ZnF2(100) covered by Cu3Au(111) by ML-r2SCAN+rVV10 (remark: this method failed a lab check) -> work of separation 0.6 J/m²